Rough figures, taken from calculations and perturbed at random

Crystal	Symmetry	Case	Theory	Remark	Result
wurtzite GaN	-	indium substituting for gallium next to lithium replacing a gallium atom	approximate HSE06	-	energy released by the reaction In_Ga(0) + Li_Ga(+1) → In_Ga–Li_Ga(+1) -0.01 eV
θ-Al2O3	-	Mg interstitial in charge state +2	approximate HSE06	-	energy barrier for diffusion (excluding formation) (along [0 1 0]) 0.68 eV
4H-SiC	-	vacancy of C next to a vacancy of C	approximate HSE06	-	energy of the +3/+2 transition below the conduction band bottom 2.89 eV
silicon	-	Ge-on-Si substitution paired with Zn at a site normally held by Si at nearest-neighbour distance	approximate HSE06	-	reaction energy gain for Ge_Si(0) + Zn_Si(+1) → Ge_Si–Zn_Si(+1) 0.27 eV
polar orthorhombic HfO2	-	Sr at a Hf site next to Zr substituting for Hf	approximate HSE06	-	binding energy associated with Sr_Hf(0) + Zr_Hf(0) → Sr_Hf–Zr_Hf(0) 0.46 eV
monoclinic ZrO2	P21/c	Ca occupying one Zr site and Nb substituting for Zr on neighbouring sites	approximate HSE06	-	energy released by the reaction Ca_Zr(-2) + Nb_Zr(0) → Ca_Zr–Nb_Zr(-2) -0.34 eV
alpha-quartz SiO2	P3221	As_Si-V_Si complex	approximate HSE06	As_Si–v_Si(+1) may not be converged	energy released by the reaction As_Si(+1) + v_Si(0) → As_Si–v_Si(+1) 0.96 eV
HfZrO4	Pc	Al on Zr's site next to La on Hf's site, an ordered alloy	approximate HSE06	the host may rearrange around Al_Zr–La_Hf(+1); the host may rearrange around Al_Zr–La_Hf(0)	transition level above valence band (+1/0) 0.74 eV
SnO2	-	Ta on interstitial sites in the +5 charge state, rutile	approximate r2SCAN	r2SCAN's barrier changed by -0.42 eV from the smaller supercell to the larger, so it may not be converged in the cell's size; The lowest form's or the saddle's largest moves, in the smaller cell and then in HSE06, add up to over 0.8 Å, so HSE06's value is less sure	migration barrier (along [1 0 0]) 1.27 eV